Task: estimate the ML-HSE06+SOC result for the interface of AlGaAs (Al fraction 0.3125) with Ge (substrate: AlAs0.25P0.75(110)) (remark: this method failed a lab check).
Answer: barrier height for electrons going from the first layer to the second layer -0.3 eV